ML-BEEF-vdW, on RPBE's structures predicts that a hexagonal Ni6BeSb2(10-10) slab (P-62m) has a H adsorption energy (BEEF-vdW) of -0.52 eV.